formula & space group & theory & remark & result \\
\hline
GaP/In0.25Al0.75P on GaP(110) & - & ML-HSE06 + SOC & this method failed a lab check & VBO (first layer relative to the second layer) 0.24 eV \\
trigonal InGaSe₃ & P31c, trigonal & ML-r2SCAN+rVV10 & - & G-modulus 18.2 GPa \\